In0.25Al0.75P/ZnS0.3125Se0.6875 on ZnSe(001) by ML-HSE06 with spin–orbit coupling (remark: this method failed a lab check) -> hole barrier from the first layer into the second 0.25 eV